A fitted model's guesses

We ran ML-r2SCAN meta-GGA on a (211)-oriented surface of lithium tetrahydroborate (LiBH$_{4}$) (P4$_{2}$/nmc, no. 137) and found that its E$_{vac}$ − E$_{VBM}$ is 7.6 eV.
We ran ML-r2SCAN meta-GGA on La$_{2}$UO$_{6}$ (110) (Immm, no. 71) and found that its E$_{vac}$ − E$_{VBM}$ is 6.0 eV.
When Be$_{3}$Tl$_{8}$HgGe$_{4}$Se$_{16}$ (010) (P$\bar{1}$, no. 2) is calculated with ML-r2SCAN+rVV10, the E$_{vac}$ − E$_{VBM}$ is 5.2 eV.
When the (110) surface of BPSe4 (I-4) is calculated with ML-r2SCAN+rVV10, the E$_{vac}$ − E$_{VBM}$ is 5.8 eV.
We ran ML-r2SCAN+rVV10 on Cs$_{9}$SrTa$_{4}$ZnTe$_{4}$S$_{12}$ (11$\bar{1}$) (P1, no. 1) and found that its E$_{vac}$ − E$_{VBM}$ is 3.5 eV.
We ran ML-r2SCAN meta-GGA on HgPdAs$_{2}$O$_{7}$ (100) (C2/c, no. 15) and found that its E$_{vac}$ − E$_{VBM}$ is 6.2 eV.
When Ge$_{2}$SrUO$_{6}$ (210) (Fm$\bar{3}$m, no. 225) is calculated with ML-r2SCAN meta-GGA, the E$_{vac}$ − E$_{VBM}$ is 4.9 eV.
We ran ML-r2SCAN+rVV10 on Mg$_{15}$MnS$_{16}$ (100) (Im$\bar{3}$m, no. 229) and found that its E$_{vac}$ − E$_{VBM}$ is 5.1 eV.
We ran ML-r2SCAN+rVV10 on ordered RbHg$_{0.5}$Cd$_{0.5}$F$_{3}$ (100) (P2$_{1}$/c, no. 14) and found that its E$_{vac}$ − E$_{VBM}$ is 6.8 eV.
When the (001) surface of Ca2SrTeO6 (P21/c) is calculated with ML-r2SCAN meta-GGA, the E$_{vac}$ − E$_{VBM}$ is 4.5 eV.
We ran ML-r2SCAN+rVV10 on Rb$_{2}$BaPdS$_{5}$ (001) (P2$_{1}$, no. 4) and found that its E$_{vac}$ − E$_{VBM}$ is 3.3 eV.
We ran ML-r2SCAN+rVV10 on ordered BaSe$_{0.75}$S$_{0.25}$ (001) (Pmmm, no. 47) and found that its E$_{vac}$ − E$_{VBM}$ is 4.4 eV.